Machine-learning estimates for real and hypothetical materials:

When the single-layer GeS/Ag(111) interface is calculated with ML-r2SCAN+rVV10 with HSE06 band edges (remark: this method failed a lab check), the Schottky barrier height for electrons is 0.90 eV.
We ran ML-r2SCAN+rVV10 with HSE06 band edges on the single-layer SnSe/PdBi2 interface (remark: this method failed a lab check) and found that its Schottky barrier height for electrons is 0.60 eV.
When the single-layer MoSi2N4/NbS2 interface is calculated with ML-r2SCAN+rVV10 with HSE06 band edges (remark: this method failed a lab check), the Schottky barrier height for electrons is 2.00 eV.
We ran ML-r2SCAN+rVV10 with HSE06 band edges on the single-layer SnS2/1T-TaS2 interface (remark: this method failed a lab check) and found that its Schottky barrier height for electrons is 0.36 eV.
When monolayer MoTe2 on VS2 is calculated with ML-r2SCAN+rVV10 with HSE06 band edges (remark: this method failed a lab check), the Schottky barrier height for electrons is 1.30 eV.
We ran ML-r2SCAN+rVV10 with HSE06 band edges on the single-layer PdS2/Sb(01-12) interface (remark: this method failed a lab check) and found that its Schottky barrier height for electrons is 0.48 eV.
We ran ML-r2SCAN+rVV10 with HSE06 band edges on the single-layer MoSe2/ZrN(100) interface (remark: this method failed a lab check) and found that its Schottky barrier height for electrons is 0.33 eV.
When the single-layer PtTe2/NbC(100) interface is calculated with ML-r2SCAN+rVV10 with HSE06 band edges (remark: this method failed a lab check), the Schottky barrier height for electrons is 0.50 eV.
We ran ML-r2SCAN+rVV10 with HSE06 band edges on monolayer GaSe on TiSe2 (remark: this method failed a lab check) and found that its Schottky barrier height for electrons is 2.05 eV.
We ran ML-r2SCAN+rVV10 with HSE06 band edges on monolayer WSSe (Se side down) on Ti2CCl2 (remark: this method failed a lab check) and found that its Schottky barrier height for electrons is 1.45 eV.
We ran ML-r2SCAN+rVV10 with HSE06 band edges on monolayer BiOCl on NbN(100) (remark: this method failed a lab check) and found that its Schottky barrier height for electrons is -0.64 eV.
We ran ML-r2SCAN+rVV10 with HSE06 band edges on the single-layer WSe2/Cu(110) interface (remark: this method failed a lab check) and found that its Schottky barrier height for electrons is 0.63 eV.
We ran ML-r2SCAN+rVV10 with HSE06 band edges on the single-layer SnO/Ti3C2Cl2 interface (remark: this method failed a lab check) and found that its Schottky barrier height for electrons is 2.50 eV.
We ran ML-r2SCAN+rVV10 with HSE06 band edges on the single-layer PtS2/Zn(10-10) interface (remark: this method failed a lab check) and found that its Schottky barrier height for electrons is 0.78 eV.
When the single-layer SnO/PtTe2 interface is calculated with ML-r2SCAN+rVV10 with HSE06 band edges (remark: this method failed a lab check), the Schottky barrier height for electrons is 2.05 eV.
When the single-layer α-In2Se3 (tetrahedral In down)/ZrSiS interface is calculated with ML-r2SCAN+rVV10 with HSE06 band edges (remark: this method failed a lab check), the Schottky barrier height for electrons is 0.77 eV.
We ran ML-r2SCAN+rVV10 with HSE06 band edges on monolayer SnSe2 on ZrC(100) (remark: this method failed a lab check) and found that its Schottky barrier height for electrons is 0.02 eV.
We ran ML-r2SCAN+rVV10 with HSE06 band edges on the single-layer SnO/PdBi2 interface (remark: this method failed a lab check) and found that its Schottky barrier height for electrons is 1.54 eV.
We ran ML-r2SCAN+rVV10 with HSE06 band edges on the single-layer WSe2/Pt(110) interface (remark: this method failed a lab check) and found that its Schottky barrier height for electrons is 1.02 eV.
We ran ML-r2SCAN+rVV10 with HSE06 band edges on the single-layer InSe/Bi(0001) interface (remark: this method failed a lab check) and found that its Schottky barrier height for electrons is 0.26 eV.
We ran ML-r2SCAN+rVV10 with HSE06 band edges on monolayer BiOI on Zr(0001) (remark: this method failed a lab check) and found that its Schottky barrier height for electrons is -0.71 eV.
When the single-layer BiOBr/As(0001) interface is calculated with ML-r2SCAN+rVV10 with HSE06 band edges (remark: this method failed a lab check), the Schottky barrier height for electrons is -0.14 eV.
We ran ML-r2SCAN+rVV10 with HSE06 band edges on the single-layer PtS2/TiC(100) interface (remark: this method failed a lab check) and found that its Schottky barrier height for electrons is 0.72 eV.
We ran ML-r2SCAN+rVV10 with HSE06 band edges on the single-layer GeSe/As(0001) interface (remark: this method failed a lab check) and found that its Schottky barrier height for electrons is 1.16 eV.
We ran ML-r2SCAN+rVV10 with HSE06 band edges on the single-layer MoSi2N4/graphite interface (remark: this method failed a lab check) and found that its Schottky barrier height for electrons is 0.98 eV.
We ran ML-r2SCAN+rVV10 with HSE06 band edges on the single-layer BiOCl/TiN(100) interface (remark: this method failed a lab check) and found that its Schottky barrier height for electrons is -0.63 eV.
We ran ML-r2SCAN+rVV10 with HSE06 band edges on the single-layer BiOBr/Ru(10-11) interface (remark: this method failed a lab check) and found that its Schottky barrier height for electrons is -0.49 eV.
When monolayer WS2 on ZrSiSe is calculated with ML-r2SCAN+rVV10 with HSE06 band edges (remark: this method failed a lab check), the Schottky barrier height for electrons is 1.16 eV.
When the single-layer TiS3/In(101) interface is calculated with ML-r2SCAN+rVV10 with HSE06 band edges (remark: this method failed a lab check), the Schottky barrier height for electrons is 0.18 eV.
We ran ML-r2SCAN+rVV10 with HSE06 band edges on the single-layer MoSe2/Ir(111) interface (remark: this method failed a lab check) and found that its Schottky barrier height for electrons is 0.90 eV.
We ran ML-r2SCAN+rVV10 with HSE06 band edges on the single-layer TiS3/Ni(111) interface (remark: this method failed a lab check) and found that its Schottky barrier height for electrons is 0.19 eV.
We ran ML-r2SCAN+rVV10 with HSE06 band edges on monolayer PtSe2 on Au(100) (remark: this method failed a lab check) and found that its Schottky barrier height for electrons is 0.86 eV.